monoclinic Ba$_3$Ca$_5$Ga$_5$Ag$_5$ (C2/m) / ML-r²SCAN / absorption of a small sphere in water (700 to 1350 nm): 6.45 μm²/μm³
orthorhombic Ce$_7$Sc$_3$Ga$_3$Ge$_2$IrPt$_3$ (Pmmm) / ML-r²SCAN / absorption of a small sphere in water (700 to 1350 nm): 5.12 μm²/μm³
Ba8Sr3ZnAu3 (Cmcm) / ML-r²SCAN / absorption of a small sphere in water (700 to 1350 nm): 7.73 μm²/μm³
tetragonal CaEuMg$_2$Ta$_2$Pt$_4$ (P4/mbm) / ML-r²SCAN / absorption of a small sphere in water (700 to 1350 nm): 5.70 μm²/μm³